Formula	Symmetry	System	Theory	Remark	Result
amorphous In62W19Ge19 oxide	-	-	ML-r2SCAN+rVV10	a learned potential made the glass	formation energy -1.90 eV per atom
amorphous 40.8In$_2$O$_3$·47.9GeO$_2$·11.3SnO$_2$	-	-	ML-r2SCAN	a learned potential made the glass	static dielectric constant 13.4
AlP$_{1-x}$Sb$_x$ (x = 0.4375)/Al$_x$Ga$_{1-x}$As (x = 0.1875) interface on InP(110)	-	-	ML-HSE06 with spin–orbit coupling	this method failed a lab check	conduction-band offset (second layer minus the first layer) -0.43 eV
Zn$_3$W$_2$V$_4$C$_3$	C2/c	-	ML-r2SCAN	-	heat of formation -0.34 eV per atom
SrSb	P3m1	-	ML-r2SCAN	-	ω$_p$ 1.13 eV
Zn$_2$CdBeTe$_4$	I-42m	-	ML-r2SCAN+rVV10	-	modulus of rigidity (G) 24.2 GPa
BaF$_2$	Fm-3m	substitutional La on the Ba site	ML-HSE06	further charges may be stable	transition level ε(+1/0) measured from the VBM 8.11 eV
a-Ge$_{39}$Sb$_{32}$Se$_{29}$	-	-	ML-r2SCAN+rVV10	a learned potential made the glass	elastic modulus 36.5 GPa
single-layer WSSe (Se side down) in contact with NiAl (110)	-	-	ML-r2SCAN+rVV10	-	W$_{ad}$ (unrelaxed) 0.45 J m⁻²
amorphous Tb0.7Al0.3O1.09N0.27 on SiGe	-	-	ML-r2SCAN with hybrid band edges	a learned potential made the glass; this method failed a lab check; 4f levels left out	ΔE$_c$ (insulator minus the semiconductor) 1.78 eV
Ni$_3$Se$_2$ (01-12)/Si$_2$CN$_4$ (100) stack	-	-	ML-r2SCAN+rVV10	this method failed a lab check	separation work 0.78 J m⁻²
single-layer WSi$_2$N$_4$ in contact with HfSiS	-	-	ML-r2SCAN+rVV10	-	W$_{ad}$ (unrelaxed) 0.32 J m⁻²
amorphous 57.5Bi$_2$O$_3$·25.2PbO·17.3ZnO	-	-	ML-r2SCAN+rVV10	a learned potential made the glass	mass density ρ$_m$ 8.13 g/cm³
In4Sb3P	Pmm2	-	ML-r2SCAN	-	ω$_p$ 0.90 eV
In$_2$Ta$_2$O	P-3m1	-	ML-r2SCAN	-	K$_0$ 124 GPa
single-layer HfSe$_2$ in contact with Pt (100)	-	-	ML-r2SCAN+rVV10 with HSE06 band edges	this method failed a lab check	n-type SBH 0.49 eV
AlGaCu$_2$Te$_4$	I-4	temperature: 300	ML-r2SCAN	-	Tr(κ$_L$)/3 of the isotopically pure material at room temperature (BTE, r2SCAN functional) 12.5 W/m·K
AlCr$_3$Nb$_2$	P6$_3$/mmc	(10-11)-oriented surface	ML-r2SCAN	-	work function Φ 3.97 eV
Ca2PtO4	P3	-	ML-r2SCAN	without LO-TO splitting	highest phonon wavenumber at q = 0 (without LO–TO splitting) 642 cm-1
Zn$_2$IrAgBa	P4/m	-	ML-r2SCAN	-	heat of formation -0.25 eV per atom
PtMo$_3$	Pm-3m	Mo_Pt + Pt_Mo antisite pair, charge: 0	ML-r2SCAN	-	energy cost of swapping two nearby atoms 0.70 eV
Ga	Im-3m	dilute Rh impurity	ML-r2SCAN	-	solution energy relative to the elemental solute -1.40 eV
AlPO4·2H2O	P21/c	(100) surface, from the bulk band edges	ML-HSE06	-	IP 8.85 eV
YSr$_2$O$_4$	I4/mmm	-	ML-r2SCAN	-	modulus of rigidity (G) 49 GPa